Estimates, from a fitted model

ML-estimated elastic constant C12 [GPa]:
CsSi2IBr8 | 5.5
EuAs2PO9 | 42
AlCo3 | 150
VAuO4 | 39
CeGeO4 (I41/amd) | 80
Cu0.972Rh0.028 | 130
Tm0.2Dy0.8 | 28
TmCu4Y8 | 37
corundum-type Co2O3 | 170
NbAl | 100
Nb5O6 | 150
CsBi2BrO6 | 24
Ag0.95Au0.05 | 90
AgMn | 67
F | 3.6
Zr0.7Hf0.3C0.94 | 100